These calculated values have been blurred a little, so none is exact.

The table lists the approximate DFT (r2SCAN) E(solute at interface) − E(solute in bulk In₀.₅Al₀.₅As) for Te in place of As or P at the interface of In0.5Al0.5As on InP(001) (1.43×10¹⁴ per cm²) as -0.09 eV.
Within the approximate DFT (r2SCAN) approximation, the E(solute at interface) − E(solute in bulk In₀.₅Ga₀.₅As) for interfacial Al occupying Ga or In lattice sites in the In₀.₅Ga₀.₅As/InP(001) heterostructure (0.72×10¹⁴ atoms/cm²) takes the value -0.12 eV.
In approximate hybrid DFT (HSE06), the E(solute at interface) − E(solute in bulk GaAs) associated with the copper interstitial at the interface between Al₀.₅Ga₀.₅As and the GaAs(001) substrate (1.56×10¹⁴ atoms/cm²) is -0.21 eV.
The entry for Sn replacing Ge or Si at the interface between Si₀.₇₅Ge₀.₂₅ and the Si(001) substrate (1.69×10¹⁴ atoms/cm²) (remark: the alloy is an ordered stand-in) records the approximate DFT (r2SCAN) E(solute at interface) − E(solute in bulk Si₀.₇₅Ge₀.₂₅) as 0.0 eV.
Approximate DFT (r2SCAN) puts the E(solute at interface) − E(solute in bulk Si₀.₅Ge₀.₅) for Al replacing Ge or Si at the interface between Si₀.₅Ge₀.₅ and the Si(111) substrate (1.95×10¹⁴ atoms/cm²) (remark: the alloy is an ordered stand-in) at about 0.2 eV.
The approximate DFT (r2SCAN) functional places the ΔE_seg (bulk Si → interface) for the Si/Si₀.₇₅Ge₀.₂₅(001) heterojunction with Li incorporated interstitially at the interface (1.66×10¹⁴ atoms/cm²) (remark: the alloy is an ordered stand-in) at about -0.1 eV.
The entry for Bi replacing Ge or Si at the interface between Si₀.₅Ge₀.₅ and the Si(001) substrate (0.84×10¹⁴ atoms/cm²) (remark: the alloy is an ordered stand-in) records the approximate DFT (r2SCAN) ΔE_seg (bulk Si → interface) as -0.03 eV.
Estimated ΔE_seg (bulk Ge → interface) for GaAs on Ge(001) with S incorporated on Ge sites at the interface (0.78×10¹⁴ atoms/cm²) (approximate DFT (r2SCAN)): -0.7 eV.
